Neural-network predictions for real and hypothetical materials (not simulated directly).

1. Ca₃Au/Ge (111) Schottky contact: ML-r2SCAN with HSE06 band edges (remark: this method failed a lab check) n-type Schottky barrier height 0.44 eV
2. RhBi on GaN(0001): ML-r2SCAN with HSE06 band edges (remark: this method failed a lab check) n-type Schottky barrier height 0.49 eV